Machine-learning estimates, not calculations

{"formula": "rock-salt NdTe (100) on top of hexagonal CdS (11-20)", "xc": "ML-predicted r2SCAN+rVV10", "remark": "this method failed a lab check: work of separation", "W_sep [J m⁻²]": 0.76}
{"formula": "hexagonal Co (0001) on top of cubic BaSnO3 (100)", "xc": "ML-predicted r2SCAN+rVV10", "remark": "this method failed a lab check: work of separation", "W_sep [J m⁻²]": 1.77}
{"formula": "orthorhombic Ir2Si (010) on top of fcc Ni (100)", "xc": "ML-predicted r2SCAN+rVV10", "W_sep [J m⁻²]": 4.54}
{"formula": "Pb (001)/O-terminated PtCoO2 (0001) interface", "xc": "ML-predicted r2SCAN+rVV10", "remark": "this method has passed no lab check, and failed one on pairs that react", "W_sep [J m⁻²]": 2.27}
{"formula": "Pm-3n Nb3Au(100) on F-43m ZnSe(110)", "xc": "ML-predicted r2SCAN+rVV10", "remark": "this method failed a lab check: work of separation", "W_sep [J m⁻²]": 1.91}
{"formula": "Li (110)/BaSO4 (100) interface", "xc": "ML-predicted r2SCAN+rVV10", "remark": "this method failed a lab check: a work of adhesion's change between two substrates", "W_sep [J m⁻²]": 0.96}
{"formula": "I4/mcm Ta2Ni(211) on R-3m Bi(0001)", "xc": "ML-predicted r2SCAN+rVV10", "W_sep [J m⁻²]": 2.15}